Neural-network predictions for real and hypothetical materials

With ML-HSE06, we obtain for Ca2Au4Zn3Al (space group P-4m2) an estimated Eg of 0.00 eV. With ML-HSE06, we obtain for MgSb2O6 (space group Pbcn) an estimated Eg of 3.79 eV.